# ML estimates for materials that may not exist (not simulated directly)

ML-HSE06 + spin-orbit coupling run on Zn₀.₉₃₇₅Cd₀.₀₆₂₅S₀.₁₈₇₅Se₀.₈₁₂₅/In₀.₅Al₀.₅As₀.₇₅P₀.₂₅ heterojunction on InP(001) (remark: this method failed a lab check) finished: VBO (Zn₀.₉₃₇₅Cd₀.₀₆₂₅S₀.₁₈₇₅Se₀.₈₁₂₅ relative to In₀.₅Al₀.₅As₀.₇₅P₀.₂₅) = -0.46 eV